Machine-learning estimates, not calculations

estimated DFT-HSE06 predicts that the (Ga(Ti)–Be(Ti)) defect complex in rutile O2Ti (space group P42/mnm) has an association energy ((Be(Ti)–Ga(Ti))^1+ from Be(Ti)^1+ + Ga(Ti)^0, energy cost of separating the pair) of 0.65 eV.
ML-estimated DFT-HSE06 predicts that the (Co(i)–Nb(Hf)) defect complex in monoclinic HfO2 has an association energy (neutral pair from neutral constituents, energy cost of separating the pair) of 0.44 eV.
ML-estimated DFT-HSE06 predicts that the (Zr(Mo)–B(Mo)) defect complex in 2H-MoS2 (space group P63/mmc) has an association energy ((B(Mo)–Zr(Mo))^1- from B(Mo)^0 + Zr(Mo)^2- + h⁺, energy cost of separating the pair) of 0.9 eV.
ML-predicted DFT-HSE06 gives the (Cu(i)–Ge(Si)) defect complex in quartz (O2Si) (space group P3221) an association energy ((Ge(Si)–Cu(i))^1+ from Ge(Si)^0 + Cu(i)^1+, energy cost of separating the pair) of 0.1 eV.